At the ML-r²SCAN+U level, Cr8SnMo7F48 (space group R-3) shows a formation energy per atom of -2.89 eV per atom.
According to ML-r²SCAN, Tb3Al2In8Si6Pd19 (space group Amm2) has a modulus of elasticity in shear of 48.5 GPa.
At the ML-r²SCAN+rVV10 with HSE06 band edges level, a substitutional Li impurity at the Cd site (LiCd) in ordered Hg0.5Cd0.5Te (space group P3m1) (remark: further charges may be stable) shows a charge-state transition level (−/0) referenced to the VBM of 0.03 eV.
According to ML-r²SCAN, a Ta3Sn/AlGaN2(0001) Schottky junction has an interface energy E_int of 0.49 J m⁻².